{"formula": "monoclinic Cs₂LiNi₃I₉", "sg": "C2", "xc": "ML-r2SCAN+U+rVV10", "spacing of the two lowest conduction bands in the spin channel of the CBM [eV]": 0.03}
{"formula": "triclinic CuIBr", "sg": "P1̄", "xc": "ML-r2SCAN+rVV10", "spacing of the two lowest conduction bands in the spin channel of the CBM [eV]": 0.12}
{"formula": "monoclinic DyVO₃", "sg": "Pc", "xc": "ML-r2SCAN+U", "spacing of the two lowest conduction bands in the spin channel of the CBM [eV]": 0.02}
{"formula": "triclinic Cu₃ZnTa₄O₁₄", "sg": "P1", "xc": "ML-DFT-r2SCAN", "spacing of the two lowest conduction bands in the spin channel of the CBM [eV]": 0.04}
{"formula": "orthorhombic RbCuSiF₆", "sg": "Imma", "xc": "ML-r2SCAN+U", "spacing of the two lowest conduction bands in the spin channel of the CBM [eV]": 1.56}
{"formula": "monoclinic Cu₂SnPdO₆", "sg": "P2₁", "xc": "ML-DFT-r2SCAN", "spacing of the two lowest conduction bands in the spin channel of the CBM [eV]": 0.06}
{"formula": "monoclinic Tm₂FeHfO₆", "sg": "P2₁/c", "xc": "ML-r2SCAN+U", "spacing of the two lowest conduction bands in the spin channel of the CBM [eV]": 0.02}
{"formula": "monoclinic CaAgNiF₆", "sg": "C2", "xc": "ML-r2SCAN+U", "spacing of the two lowest conduction bands in the spin channel of the CBM [eV]": 3.78}
{"formula": "orthorhombic Na₂NiBF₇", "sg": "Pnma", "xc": "ML-DFT-r2SCAN", "spacing of the two lowest conduction bands in the spin channel of the CBM [eV]": 0.00}
{"formula": "triclinic C₂H₁₄F₄N₂O₂V", "sg": "P1̄", "xc": "ML-r2SCAN+U+rVV10", "spacing of the two lowest conduction bands in the spin channel of the CBM [eV]": 0.04}
{"formula": "tetragonal LuRuO₄", "sg": "I4₁22", "xc": "ML-r2SCAN+U", "spacing of the two lowest conduction bands in the spin channel of the CBM [eV]": 0.04}
{"formula": "monoclinic K₂ReBr₂Cl₄", "sg": "C2/m", "xc": "ML-r2SCAN+rVV10", "spacing of the two lowest conduction bands in the spin channel of the CBM [eV]": 0.05}